Approximate values from a learned model.

## In(101)–PbF$_{2}$(111) (fluorite type) interface
ML-r²SCAN+rVV10 results
separation between the metal and substrate slabs: 2.60 Å

## GaScGdSbO$_{7}$ (Imma)
ML-r²SCAN shifted to the HSE06 gap results
refractive-index anisotropy at 589 nm: 0.031

## Ga$_{3}$Eu$_{4}$CoSi$_{6}$ (Im$\bar{3}$m)
ML-r²SCAN+U results
paramagnetic Curie–Weiss temperature: -4 K

## Tb$_{2}$P$_{4}$O$_{9}$ (P$\bar{1}$)
ML-r²SCAN shifted to the HSE06 gap results
α$_{direct}$ at λ = 589 nm: 0.0 per μm

## Ga8H4N4S2 (P21/c)
ML-r²SCAN+rVV10 shifted to the HSE06 gap results
α$_{direct}$ at λ = 589 nm: 0.0 per μm

## C11H10ClLiN3O2 (P-1)
ML-r²SCAN+rVV10 results
cohesive energy: 4.98 eV per atom

## Ga$_{2}$Zn$_{3}$K$_{2}$ (C2/m)
ML-r2SCAN results
absorptive part ε$_{2}$ of the interband dielectric function averaged from 800 to 2500 nm: 21.2

## NaK$_{5}$PoO$_{2}$ (P2$_{1}$3)
ML-r²SCAN+rVV10 results
hole density-of-states effective mass: 10.2 mₑ